Estimates for ideal, clean interfaces

Task: estimate the ML-predicted r²SCAN+rVV10 result for the face-centered cubic Pt(100)/hexagonal MnSb(10-10) interface.
Answer: work of separation 3.43 J/m^2

Q: What does ML-predicted r²SCAN+rVV10 give for Hf(0001) on Y2Si2O7(111) (thortveitite structure) (remark: this method failed a lab check: a work of adhesion's change between two substrates)?
A: The work of separation is 1.64 J/m^2.

Task: estimate the ML-predicted r²SCAN+rVV10 result for the tetragonal ZrSiS(001)/cubic Ta3Al2C(100) interface.
Answer: work of separation 1.83 J/m^2

Task: estimate the ML-predicted r²SCAN+rVV10 result for the cubic CdS(110)/cubic VFeSb(110) interface.
Answer: work of separation 1.92 J/m^2

Q: What does ML-predicted r²SCAN+rVV10 give for the tetragonal Mn2Au(103)/trigonal Sc2C(01-11) interface?
A: The work of separation is 2.84 J/m^2.

Q: What does ML-predicted r²SCAN+rVV10 give for the cubic RuAl(110)/rhombohedral GeTe(11-20) interface (remark: this method failed a lab check: work of separation)?
A: The work of separation is 2.85 J/m^2.

Task: estimate the ML-predicted r²SCAN+rVV10 result for the orthorhombic CaTi2O4(001)/rhombohedral CaPdF6(01-12) interface (remark: this method failed a lab check: work of separation).
Answer: work of separation 5.12 J/m^2

Q: What does ML-predicted r²SCAN+rVV10 give for the α-W(110)/orthorhombic YSi(010) interface?
A: The work of separation is 2.72 J/m^2.

Q: What does ML-predicted r²SCAN+rVV10 give for the face-centered cubic Ni(110)/tetragonal Bi2O2Se(103) interface (remark: this method failed a lab check: work of separation)?
A: The work of separation is 1.93 J/m^2.

Q: What does ML-predicted r²SCAN+rVV10 give for the bct Pa(110)/orthorhombic SrHfO3(001) interface (remark: this method failed a lab check: work of separation)?
A: The work of separation is 2.19 J/m^2.

Q: What does ML-predicted r²SCAN+rVV10 give for the hexagonal Mg(10-11)/SiO2(001) [P41212] interface (remark: this method failed a lab check: work of separation)?
A: The work of separation is 2.06 J/m^2.

Q: What does ML-predicted r²SCAN+rVV10 give for the rhombohedral BaSiF6(10-10)/scheelite HfGeO4(001) interface?
A: The work of separation is 0.56 J/m^2.

Q: What does ML-predicted r²SCAN+rVV10 give for layered boron nitride-type BN(0001) with a Ni(111) overlayer (remark: this method failed its lab check)?
A: The work of separation is 0.39 J/m^2.

Q: What does ML-predicted r²SCAN+rVV10 give for the zircon-type ThSiO4(110)/rhombohedral Y6WO12(01-12) interface?
A: The work of separation is 1.65 J/m^2.

Q: What does ML-predicted r²SCAN+rVV10 give for P-3m1 Ni2In3(01-11) on I4/mmm Pt2Si(101)?
A: The work of separation is 2.19 J/m^2.

Q: What does ML-predicted r²SCAN+rVV10 give for P-421m BaTe3(101) on R-3m RbTbS2(10-14)?
A: The work of separation is 0.54 J/m^2.

Task: estimate the ML-predicted r²SCAN+rVV10 result for the TaN(11-20) [P-62m]/CsCl-type PrMg(100) interface.
Answer: work of separation 3.15 J/m^2

Task: estimate the ML-predicted r²SCAN+rVV10 result for the cubic FeRh(111)/hexagonal Hf(0001) interface.
Answer: work of separation 4.14 J/m^2

Task: estimate the ML-predicted r²SCAN+rVV10 result for the cubic PtAl(100)/orthorhombic P(010) interface (remark: this method failed a lab check: work of separation).
Answer: work of separation 1.11 J/m^2

Task: estimate the ML-predicted r²SCAN+rVV10 result for the face-centered cubic Pt(110)/cubic InP(110) interface (remark: this method failed a lab check: work of separation).
Answer: work of separation 3.25 J/m^2

Q: What does ML-predicted r²SCAN+rVV10 give for the hexagonal VB2(10-11)/tetragonal CuInS2(110) interface (remark: this method failed a lab check: work of separation)?
A: The work of separation is 1.19 J/m^2.

Task: estimate the ML-predicted r²SCAN+rVV10 result for the trigonal Sb2Te(0001)/hexagonal Zr3Al3C5(0001) interface.
Answer: work of separation 1.33 J/m^2

Task: estimate the ML-predicted r²SCAN+rVV10 result for Pnma TiSi(001) on R3m RbIO3(11-20) (remark: this method failed a lab check: work of separation).
Answer: work of separation 2.38 J/m^2

Q: What does ML-predicted r²SCAN+rVV10 give for the cubic Ba3SnO(100)/H-phase Ti2AlN(0001) interface?
A: The work of separation is 2.09 J/m^2.

Q: What does ML-predicted r²SCAN+rVV10 give for Ga(010) on SnO2(100) (rutile structure) (remark: this method failed a lab check: a work of adhesion's change between two substrates)?
A: The work of separation is 1.69 J/m^2.

Task: estimate the ML-predicted r²SCAN+rVV10 result for the rutile-type RuO2(110)/cubic LaCd(100) interface.
Answer: work of separation 5.04 J/m^2

Task: estimate the ML-predicted r²SCAN+rVV10 result for Pmmn Ag3Sn(100) on Pnnm CuSe2(001).
Answer: work of separation 1.15 J/m^2

Task: estimate the ML-predicted r²SCAN+rVV10 result for the monoclinic CoGe(100)/AlB2-type ThNi2(0001) interface.
Answer: work of separation 4 J/m^2

Q: What does ML-predicted r²SCAN+rVV10 give for the orthorhombic AgCuS(010)/cubic CaF2(110) interface?
A: The work of separation is 0.27 J/m^2.

Q: What does ML-predicted r²SCAN+rVV10 give for the body-centered cubic Na(110)/L12 VRh3(111) interface?
A: The work of separation is 1.63 J/m^2.

Task: estimate the ML-predicted r²SCAN+rVV10 result for the tetragonal Nb5Si3(100)/orthorhombic ZnSiN2(010) interface (remark: this method failed a lab check: work of separation).
Answer: work of separation 2.84 J/m^2

Task: estimate the ML-predicted r²SCAN+rVV10 result for the antifluorite Rh2P(110)/hexagonal Hf(10-11) interface.
Answer: work of separation 4.24 J/m^2